All values below are estimates from a machine-learned model of what the named method would give, not calculations or measurements. Some random noise has been added.

Within the ML-estimated r2SCAN approximation, the dopant segregation energy for a single Cl interstitial at the interface of Si(111) with an overlayer of Zr2Si (remark: an idealized interface) takes the value -2.9 eV.
Property: energy of segregation (dopant at the optimal interface site minus dopant in the semiconductor); system: an extra S atom between lattice sites placed at the amorphous In0.9P0.1O1.6-on-Si(001) interface (remark: an idealized interface; a learned potential made the glass); ML-estimated r2SCAN value: -1.49 eV.
The ML-estimated r2SCAN prediction for the interface segregation energy of a single Cu interstitial at the amorphous Al0.6Nd0.4O1.5/Si(001) interface (remark: an idealized interface; a learned potential made the glass) is -0.1 eV.
Our ML-estimated r2SCAN estimate of the segregation energy (minimum dopant energy over interface sites minus its energy within the semiconductor) for substitutional Sb at the junction of Ga and Ge(001) (remark: an idealized interface) is -1.5 eV.
In the ML-estimated r2SCAN description of the Zr3Cu4Si2/Si(110) interface with one H atom in an interstitial position (remark: an idealized interface), the segregation energy (best interface site versus semiconductor bulk, negative values favour pile-up) is -1.5 eV.
The entry for P at a site normally held by Si at the boundary between Si(111) and a film of Ca2N (remark: an idealized interface) records the ML-estimated r2SCAN segregation energy per atom (most stable interface position minus a position inside the semiconductor) as -1.80 eV.
